Provenance: each value below was estimated by a machine-learned model emulating the named method, and none was calculated or measured. Some random noise has been added.

For a system consisting of a substitutional In atom at the junction of amorphous Sc0.9Al0.1O1.5 and Si(001) (remark: an idealized interface; a learned potential made the glass), the surrogate r2SCAN segregation energy per atom (most stable interface position minus a position inside the semiconductor) is -0.1 eV.
For the Zn-on-Si substitution at the buried interface of Nb3Sn (relaxed from COD 1523423)-covered Si(001) (remark: an idealized interface), the surrogate r2SCAN interfacial segregation energy is about -2.4 eV.
Estimated best-site segregation energy (interface minus semiconductor interior) for the C_i defect where WGe2 (MoSi2 type) meets Si(001) (remark: an idealized interface) (surrogate r2SCAN): about -2.9 eV.
The surrogate r2SCAN result for the minimum segregation energy (interface minus semiconductor interior, at the most favourable site) of an interface between Ti5Si3 and Ge(110) containing the As-on-Ge substitution (remark: an idealized interface) is -1.7 eV.
Density functional theory with surrogate r2SCAN puts the bulk-to-interface segregation energy for substitutional Sn on the Si site at the SiGe(001) face beneath a layer of ErSi (remark: an idealized interface) at 0.3 eV.
Turning to S at an interstitial site at the CaGe/Ge(110) interface (remark: an idealized interface), the surrogate r2SCAN segregation energy per atom (most stable interface position minus a position inside the semiconductor) amounts to -3.36 eV.
Surrogate r2SCAN puts the segregation energy (minimum dopant energy over interface sites minus its energy within the semiconductor) for an interstitial S atom at the PtSi/Ge(110) interface (remark: an idealized interface) at -1.37 eV.
Surrogate r2SCAN predicts the dopant segregation energy (best interface site relative to the semiconductor interior, negative if the interface is preferred) for the amorphous Ga0.9Al0.1O1.5/Si(001) heterointerface hosting a single Sb atom replacing Si (remark: an idealized interface; a learned potential made the glass) to be about -0.7 eV.
